Surrogate-model predictions

Q: What does ML-r2SCAN+rVV10 give for ZnO(11-20) [P63mc] covered by CuAu3(110) [Pm-3m] (remark: this method failed a lab check: work of separation)?
A: The work of separation (WoS) is 1.41 J/m².

Task: estimate the ML-r2SCAN+rVV10 result for AlN(10-10) [P63mc] covered by Ti2AlC(0001) [P63/mmc] (remark: this method failed a lab check: work of separation).
Answer: work of separation (WoS) 3 J/m²

Q: What does ML-r2SCAN+rVV10 give for Ag2SiO3(010) [P212121] covered by ZnWO4(010) [P2/c]?
A: The work of separation (WoS) is 0.82 J/m².

Task: estimate the ML-r2SCAN+rVV10 result for I-42d CuAlTe2(103) on P-3m1 MgO2H2(0001).
Answer: work of separation (WoS) 0.25 J/m²

Q: What does ML-r2SCAN+rVV10 give for P-421c Pd4Se(100) on Pna21 ZnGeN2(010) (remark: this method failed a lab check: work of separation)?
A: The work of separation (WoS) is 2.59 J/m².

Task: estimate the ML-r2SCAN+rVV10 result for InGaO3(10-12) [P63/mmc] covered by Ba2ZnAs2(010) [Ibam].
Answer: work of separation (WoS) 1.09 J/m²

Q: What does ML-r2SCAN+rVV10 give for Fm-3m InTe(111) on P-3m1 Ni2In3(0001)?
A: The work of separation (WoS) is 1.66 J/m².

Task: estimate the ML-r2SCAN+rVV10 result for Nb3B2(110) [P4/mbm] covered by FeNi3(111) [Pm-3m].
Answer: work of separation (WoS) 4.59 J/m²